Machine-learning estimates for possibly hypothetical materials (not simulated directly)

Within ML-r2SCAN, cobalt-molybdenum-phosphorus metallic glass (42 at.% Co, 33 at.% Mo and 25 at.% P) (remark: a learned potential made the glass) is found to have an energy of formation of -0.2 eV atom⁻¹.
Within ML-r2SCAN, a dilute Ir dopant in Ta [Im-3m] is found to have a heat of solution with respect to the pure elemental solute of -1.9 eV.
Within ML-HSE06, the (001) face of BaBiFSe2 [P4/nmm] (from the bulk band edges) is found to have an ionization energy of 5.6 eV.
Within ML-r²SCAN+rVV10, the ZrSiSe/1L-WSi2N4 contact is found to have an unrelaxed interfacial cleavage energy of 0.3 J/m2.
Within ML-r²SCAN+rVV10, the Zr(0001)/Sc2Si2O7(111) interface (remark: this method failed a lab check) is found to have an interface separation energy of 2.0 J/m2.
Within ML-r²SCAN+rVV10, body-centered tetragonal Pa(101) on cubic ZnAl2O4(110) (remark: this method failed a lab check) is found to have a work of separation per unit area of 2.4 J/m2.
CsH4NaNi [Cmcm] was studied in ML-r2SCAN, where its effective mass of holes equals 5 m_0.
Within ML-r²SCAN+rVV10, Au2Cu2PdZn2 [C2/m] is found to have a predicted electronic band gap of 0.0 eV.